Crystal, Theory, Remark, Formation energy [eV/atom]
"amorphous bismuth lead titanium oxide (Pb/(Bi+Pb+Ti) = 0.33, Ti/(Bi+Pb+Ti) = 0.31)", ML-r²SCAN+rVV10, a learned potential made the glass, -2.0